Surrogate-model predictions for known or invented materials:

We ran ML-r2SCAN on Gd$_{2}$SiO$_{5}$ (gadolinium oxyorthosilicate) in P2$_{1}$/c (at a temperature of 300 K) and found that its κ$_{lat}$ (c axis) is 2.24 W/(m·K).